Properties predicted by machine learning for known or invented materials:

HfLu₂CaSe₆ [C2, #5] by ML-r2SCAN+rVV10 → shear modulus 28.5 GPa
dinickel germanide/silicon(001) by ML-r2SCAN with HSE06 band edges (remark: this method failed a lab check) → electron barrier 0.53 eV
rhombohedral SiC (silicon carbide) [R3m, rhombohedral], substitutional Mn impurity at the C site, in the growth that favours it most by ML-r2SCAN with HSE06 band edges (remark: further charges may be stable) → formation energy with Fermi level in mid gap 4.46 eV
glassy Fe₀.₆₅Hf₀.₁₇Co₀.₁₃Si₀.₀₅ by ML-r²SCAN (remark: a learned potential made the glass; the modulus is about 15% above a fully relaxed glass's) → Young's modulus 138 GPa
Ga₀.₁₁Ge₀.₁₉As₀.₀₉Te₀.₂₈S₀.₃₃ glass by ML-HSE06 (remark: a learned potential made the glass) → estimated gap without tail states 1.76 eV
stack of two VCl₃ monolayers by ML-r2SCAN+rVV10 (remark: this method failed a lab check) → work of separation 0.199 J/m²
hexagonal cobalt(10-10) on cubic barium stannate (100) by ML-r2SCAN+rVV10 (remark: this method failed a lab check) → work of separation 2.15 J/m²
Na(O2)2F [C2/m] by ML-r2SCAN+rVV10 → hole mass 5.8 m_e